According to ML-r2SCAN+rVV10 with HSE06 band edges, a KF(100) (Fm-3m)/SrCl2(110) (Fm-3m) stack has a valence-band offset (KF minus SrCl2) of -1.75 eV.
At the ML-r2SCAN+rVV10 level, single-layer BiOI/Ti(0001) shows an ideal work of separation (unrelaxed) of 1.22 J m⁻².